These calculated values have been blurred a little, so none is exact.

Approximate HSE | Sb in place of Ge or Si at the interface of Ge on Si0.25Ge0.75(001) (1.59×10¹⁴ per cm²) (remark: the alloy is an ordered stand-in) | energy relative to the main interface site (in place of Ge, in the interior of Ge) | about 0.0 eV
The approximate r2SCAN (VASP, unrelaxed, k points: 4) data give the shift of the electron barrier for Se for Si in plane 1 (site 3, with 6 Ti and 2 Si as neighbours) at a contact of amorphous Ti0.50Si0.50 on Si, sample 11 as -0.1 eV.
The valence offset (film less substrate) obtained with approximate r2SCAN+rVV10 with HSE06 band edges for the Mg<sub>3</sub>Sb<sub>2</sub> (0001)/Y<sub>2</sub>S<sub>3</sub> (10-1) heterojunction is 1.85 eV.
The approximate HSE06 with spin–orbit coupling result for the segregation energy from the bulk of the P-on-Ge defect in atomic layer 4 (site 3, next to 1 Ge and 3 Si atoms) of the Si<sub>0.5</sub>Ge<sub>0.5</sub>/amorphous Ti<sub>0.50</sub>(Si,Ge)0.50 junction, sample 6 is -0.7 eV.
Approximate HSE transition level above valence band (-6/-7) for Mg on Hf's site next to Ta on Hf's site in HfO2 (Pca21) (remark: some electrons of Mg_Hf–Ta_Hf(-6) may be the host's own; Mg_Hf–Ta_Hf(-6) may not be converged; some electrons of Mg_Hf–Ta_Hf(-7) may be the host's own; Mg_Hf–Ta_Hf(-7) may not be converged): 6.01 eV.
Estimated energy relative to the main interface site (in place of Si, in the second atomic layer of Si0.25Ge0.75) for C_Ge or C_Si at the Ge/Si<sub>0.25</sub>Ge<sub>0.75</sub>(001) heterointerface (1.59×10¹⁴ atoms/cm²) (remark: the alloy is an ordered stand-in) (approximate HSE): 0.04 eV.
For the electron barrier from the first layer into the second for β-In0.25Ga1.75O3/β-Al0.25In0.25Ga1.5O3 on β-In0.25Ga1.75O3(−201), the approximate dielectric-dependent hybrid with spin–orbit coupling value is -0.1 eV.
Property: partition energy (inside In0.5Ga0.5As less inside InP); system: Mn in place of Ga or In at the interface of In0.5Ga0.5As on InP(001) (1.43×10¹⁴ per cm²); approximate HSE value: about -0.07 eV.
With approximate r2SCAN+rVV10 with HSE06 band edges, the valence offset (film less substrate) for the CuInSe<sub>2</sub> (101)/AlO<sub>2</sub>H (100) heterojunction is 2.5 eV.
Next is a vertical MoSe<sub>2</sub>/HfS<sub>2</sub> heterostructure of monolayers (remark: this method failed a lab check: barrier for holes), where approximate r2SCAN+rVV10 with HSE06 band edges puts the hole barrier from the lower sheet into the upper at about -1.3 eV.
Result for the interface of GaSb with GaAs<sub>0.125</sub>Sb<sub>0.875</sub>, (001) orientation, at the in-plane lattice constant of GaSb, approximate HSE06 with spin–orbit coupling level, electron barrier from the first layer into the second: -0.44 eV.
For the unrelaxed work of separation for Pd (110)/1L MoSe<sub>2</sub>, the approximate r2SCAN+rVV10 value is 1.44 J/m².
For Zn-doped Ir at 900 K, approximate r²SCAN gives the segregation energy at the deepest site as about -0.22 eV.
Going by approximate HSE, the binding energy (positive if they attract) (between neutral defects) for a C dopant on a N site neighboring the Li interstitial in GaN should be 3.14 eV.
Within approximate r²SCAN, the lowest energy found relative to the nearest pair (charge +2, 3.79 Å apart) for a Cl dopant on an O site neighboring an In dopant on a Zn site in OZn comes to -0.4 eV.
If approximate r²SCAN is used for diffusion of Ta-site Cu via Ta vacancies in Ta (Im-3m, bcc), the resulting vacancy formation energy is 3.1 eV.
The approximate r2SCAN+rVV10 with HSE06 band edges data give the hole barrier from the lower sheet into the upper for BiOI on GaGeTe (remark: this method failed a lab check: barrier for holes) as about 1.22 eV.
Next is a Cl dopant on a Se site neighboring a Se-site vacancy in SeZn (remark: the host may rearrange around Cl_Se–v_Se(+1); the host may rearrange around Cl_Se–v_Se(-1)), where approximate HSE puts the transition level above valence band (+1/-1) at about 2.25 eV.
